Machine-learning estimates, not calculations

compound	method	remark	result
trigonal V6C5 (0001) on cubic CaF2 (111)	ML-estimated r²SCAN+rVV10	this method failed a lab check: work of separation	separation work 0.8 J/m²
RuAl (110) on zinc blende-type SiC (110)	ML-estimated r²SCAN+rVV10	this method failed its lab check	ideal work of separation (W_sep) 3.71 J/m²
Ag (001) on YF3 (010)	ML-estimated r²SCAN+rVV10	this method failed a lab check: a work of adhesion's change between two substrates	ideal work of separation (W_sep) 0.4 J/m²
hexagonal NbN (10-12) on orthorhombic ZrGe (110)	ML-estimated r²SCAN+rVV10	-	separation work 2.72 J/m²
W (110) (Im-3m) on trigonal Ag2F (01-11)	ML-estimated r²SCAN+rVV10	-	separation work 2.38 J/m²
I4/mcm Fe2B(001) on R-3c NdAlO3(01-12)	ML-estimated r²SCAN+rVV10	this method failed a lab check: work of separation	separation work 2.1 J/m²
P21/m TaSe3(001) on R-3m NiBr2(0001)	ML-estimated r²SCAN+rVV10	this method failed a lab check: work of separation	separation work 0.23 J/m²
cubic LaPt2 (111) on tetragonal Ba4Sb2O (101)	ML-estimated r²SCAN+rVV10	this method failed a lab check: work of separation	separation work 1.47 J/m²
cubic Ti2C (100) on cubic Cu3Au (100)	ML-estimated r²SCAN+rVV10	-	separation work 3.23 J/m²
cubic CsBr (110) on cubic TbNiSb (110)	ML-estimated r²SCAN+rVV10	-	separation work 0.8 J/m²
hexagonal ZrNi3 (0001) on cubic Ta (110)	ML-estimated r²SCAN+rVV10	-	separation work 4.62 J/m²
I4/mmm SnF4(001) on P-3m1 MgAl2C2(0001)	ML-estimated r²SCAN+rVV10	-	separation work 1.23 J/m²
F-43m ZnS(110) on Fm-3m KF(100)	ML-estimated r²SCAN+rVV10	-	separation work 0.26 J/m²
Fddd Sc2Te3(001) on P-4m2 AlInAs2(100) [zincblende (110)]	ML-estimated r²SCAN+rVV10	-	separation work 1.1 J/m²
F-43m BAs(110) on Fm-3m CaS(100)	ML-estimated r²SCAN+rVV10	-	separation work 0.36 J/m²
rhombohedral TlSbTe2 (0001) on hexagonal WSe2 (0001)	ML-estimated r²SCAN+rVV10	-	separation work 0.25 J/m²
hexagonal Hf3Al3C5 (0001) on hexagonal ZrNi3 (0001)	ML-estimated r²SCAN+rVV10	-	separation work 3.27 J/m²
cubic HoMg (100) on monoclinic NbAs2 (20-1)	ML-estimated r²SCAN+rVV10	-	separation work 3.1 J/m²
C2/c ZnSiO3(110) on P63/mmc MoTe2(0001)	ML-estimated r²SCAN+rVV10	-	separation work 0.36 J/m²
cubic Sc3InN (111) on hexagonal Ru (0001)	ML-estimated r²SCAN+rVV10	-	separation work 4.32 J/m²
orthorhombic BiInO3 (010) on cubic Rb2Te (110)	ML-estimated r²SCAN+rVV10	-	separation work 0.81 J/m²
trigonal Ti2O (0001) on rhombohedral Bi4Se3 (0001)	ML-estimated r²SCAN+rVV10	-	separation work 2.85 J/m²
rhombohedral Ni3S2 (01-12) on hexagonal WC (10-10)	ML-estimated r²SCAN+rVV10	-	separation work 3.4 J/m²
cubic BaSnO3 (100) on tetragonal CdSnP2 (100)	ML-estimated r²SCAN+rVV10	-	separation work 0.95 J/m²
cubic NiAl (110) on tetragonal TiH2 (101)	ML-estimated r²SCAN+rVV10	-	separation work 2.21 J/m²
Pm-3n W(110) on Fm-3m Pt(100)	ML-estimated r²SCAN+rVV10	-	separation work 6.18 J/m²
I4/mmm TiGa3(001) on Pnma Li3PO4(101)	ML-estimated r²SCAN+rVV10	this method failed a lab check: work of separation	separation work 0.63 J/m²
Pnma TiSi(110) on Pm-3m VTc(110)	ML-estimated r²SCAN+rVV10	-	separation work 4.39 J/m²
cubic Co (100) on hexagonal CuS (0001)	ML-estimated r²SCAN+rVV10	-	separation work 3.34 J/m²
cubic PrPt2 (111) on cubic Ac (111)	ML-estimated r²SCAN+rVV10	-	separation work 2.5 J/m²
cubic InP (110) on tetragonal MnF2 (100)	ML-estimated r²SCAN+rVV10	-	separation work 0.51 J/m²
trigonal BaZnO2 (10-10) on rhombohedral Ag3AsSe3 (11-20)	ML-estimated r²SCAN+rVV10	-	separation work 0.98 J/m²